Surrogate-model predictions

Calculations on a ZnAl2O4(100) [Fd-3m]/LiBr(100) [Fm-3m] junction with ML-r²SCAN+rVV10 yield a separation work of 1.08 J/m².
Calculations on a NdZn(110) [Pm-3m]/Cu3Au(110) [Pm-3m] junction with ML-r²SCAN+rVV10 yield a separation work of 2.91 J/m².
With ML-r²SCAN+rVV10, we obtain for a TaB(001) [Cmcm]/Mo(111) [Im-3m] junction a separation work of 4.96 J/m².
Calculations on a Mo3Te4(10-11) [R-3]/SrCl2(110) [Fm-3m] junction with ML-r²SCAN+rVV10 (remark: this method failed a lab check: work of separation) yield a separation work of 0.41 J/m².
Calculations on a ZrB12(111) [Fm-3m]/MgAu(111) [Pm-3m] junction with ML-r²SCAN+rVV10 yield a separation work of 2.64 J/m².
Calculations on a V3Si(100) [Pm-3n]/W(110) [Im-3m] junction with ML-r²SCAN+rVV10 yield a separation work of 5.21 J/m².
Calculations on a MnGa(001) [P4/mmm]/CuInSe2(101) [I-42d] junction with ML-r²SCAN+rVV10 (remark: this method failed a lab check: work of separation) yield a separation work of 2.1 J/m².
With ML-r²SCAN+rVV10, we obtain for a Nb2B3(010) [Cmcm]/Rh(111) [Fm-3m] junction a separation work of 5.21 J/m².